# Learned estimates of DFT results for possibly hypothetical materials (not simulated directly)

[ML-DFT-r2SCAN] F1 Ni5 [Cmmm, no. 65]: C_abs/V of a small sphere in water (700–1350 nm) = 4.20 μm²/μm³
[ML-DFT-r2SCAN] Mg2NbRu3 [P-3m1]: C_abs/V of a small sphere in water (700–1350 nm) = 6.18 μm²/μm³
[ML-DFT-r2SCAN] Pd3 Tl7 [P6_3mc, no. 186]: C_abs/V of a small sphere in water (700–1350 nm) = 3.21 μm²/μm³
[ML-DFT-r2SCAN] LaAgCo2Ge2 [P4mm]: C_abs/V of a small sphere in water (700–1350 nm) = 6.72 μm²/μm³
[ML-DFT-r2SCAN] Ge2 Mn3 Ni7 [I4/mmm, no. 139]: C_abs/V of a small sphere in water (700–1350 nm) = 5.23 μm²/μm³
[ML-DFT-r2SCAN] Pt1 Rh2 Ta1 [P4/mmm, no. 123]: C_abs/V of a small sphere in water (700–1350 nm) = 2.91 μm²/μm³
[ML-DFT-r2SCAN] Cr1 Hf2 Pt2 [C2/m, no. 12]: C_abs/V of a small sphere in water (700–1350 nm) = 4.46 μm²/μm³
[ML-DFT-r2SCAN] Ni9Al3C [P4/mmm]: C_abs/V of a small sphere in water (700–1350 nm) = 3.59 μm²/μm³
[ML-DFT-r2SCAN] Ba8Al16InCu3Pd12 [C2]: C_abs/V of a small sphere in water (700–1350 nm) = 5.81 μm²/μm³
[ML-DFT-r2SCAN] Hf6Fe38SiP22 [R-3m]: C_abs/V of a small sphere in water (700–1350 nm) = 4.26 μm²/μm³
[ML-DFT-r2SCAN] Ir2 Rh1 Zr4 [P3m1, no. 156]: C_abs/V of a small sphere in water (700–1350 nm) = 5.46 μm²/μm³
[ML-DFT-r2SCAN] Cu1 Er1 Sn1 [P6_3/mmc, no. 194]: C_abs/V of a small sphere in water (700–1350 nm) = 4.39 μm²/μm³
[ML-DFT-r2SCAN] Cu3 La4 Zn1 [Pmm2, no. 25]: C_abs/V of a small sphere in water (700–1350 nm) = 4.63 μm²/μm³
[ML-r2SCAN+rVV10] Ag6 Ba1 Cl12 [R-3, no. 148]: C_abs/V of a small sphere in water (700–1350 nm) = 22.4 μm²/μm³
[ML-DFT-r2SCAN] Ca1 Cu2 Mg1 Zn1 [I-4m2, no. 119]: C_abs/V of a small sphere in water (700–1350 nm) = 2.25 μm²/μm³
[ML-DFT-r2SCAN] Cu3 In1 Sc2 [Fmmm, no. 69]: C_abs/V of a small sphere in water (700–1350 nm) = 6.03 μm²/μm³
[ML-DFT-r2SCAN] Bi6 S1 Se18 Zr11 [P-3, no. 147]: C_abs/V of a small sphere in water (700–1350 nm) = 6.93 μm²/μm³
[ML-DFT-r2SCAN] In15 Mn5 Nb6 Pd10 [C2/m, no. 12]: C_abs/V of a small sphere in water (700–1350 nm) = 4.30 μm²/μm³
[ML-DFT-r2SCAN] Cu1 In1 Pt1 Ti1 [F-43m, no. 216]: C_abs/V of a small sphere in water (700–1350 nm) = 3.39 μm²/μm³
[ML-DFT-r2SCAN] Ba4 Ca1 Rh2 [P4_2/mnm, no. 136]: C_abs/V of a small sphere in water (700–1350 nm) = 7.01 μm²/μm³
[ML-DFT-r2SCAN] Al2 Os2 Si1 [I4/mmm, no. 139]: C_abs/V of a small sphere in water (700–1350 nm) = 4.18 μm²/μm³
[ML-DFT-r2SCAN] PrNiMo [Pnma]: C_abs/V of a small sphere in water (700–1350 nm) = 3.60 μm²/μm³
[ML-DFT-r2SCAN] Co2Cu2Ni6Sn [R-3m]: C_abs/V of a small sphere in water (700–1350 nm) = 4.06 μm²/μm³
[ML-DFT-r2SCAN] Pd5 Pt6 Zr1 [Immm, no. 71]: C_abs/V of a small sphere in water (700–1350 nm) = 3.03 μm²/μm³
[ML-DFT-r2SCAN] Ca1 Ge1 Mg2 [P4/nmm, no. 129]: C_abs/V of a small sphere in water (700–1350 nm) = 4.92 μm²/μm³
[ML-DFT-r2SCAN] SrIr6Ge4 [P-6m2]: C_abs/V of a small sphere in water (700–1350 nm) = 4.50 μm²/μm³
[ML-DFT-r2SCAN] Al1 Sc1 Zn1 [P6_3/mmc, no. 194]: C_abs/V of a small sphere in water (700–1350 nm) = 6.73 μm²/μm³
[ML-DFT-r2SCAN] Ir3 Pd1 [Fmmm, no. 69]: C_abs/V of a small sphere in water (700–1350 nm) = 1.63 μm²/μm³
[ML-DFT-r2SCAN] Al1 Pt5 Sc1 [P4/mmm, no. 123]: C_abs/V of a small sphere in water (700–1350 nm) = 5.04 μm²/μm³
[ML-DFT-r2SCAN] Sr2Pr5Nb2Tl3Au [Immm]: C_abs/V of a small sphere in water (700–1350 nm) = 5.27 μm²/μm³
[ML-DFT-r2SCAN] N5 Zr4 [I4/m, no. 87]: C_abs/V of a small sphere in water (700–1350 nm) = 14.9 μm²/μm³
[ML-DFT-r2SCAN] Ga3 Ge1 Pd2 Y3 [P-62m, no. 189]: C_abs/V of a small sphere in water (700–1350 nm) = 4.25 μm²/μm³